| Formula | Space group | Functional | Modulus of rigidity [GPa] |
|---|---|---|---|
| Cs2PoTe3 | C2/m, no. 12 | ML-r2SCAN | 6.2 |
| C16H14BrAsO3S | P1 | ML-r2SCAN+rVV10 | 4.79 |
| Si7O6N2 | Fm-3m, no. 225 | ML-r2SCAN | 75 |
| Ta2VSi6 | P4332, no. 212 | ML-r2SCAN | 147 |
| Ti3Pd2In2 | R-3m, no. 166 | ML-r2SCAN | 41.1 |
| U4Co4GaAl | P4/m | ML-r2SCAN | 43.3 |
| Mn5O3 | P63/mmc, no. 194 | ML-PBEsol | 72 |
| Sr4ThIr2BiO12 | P-1 | ML-r2SCAN | 50 |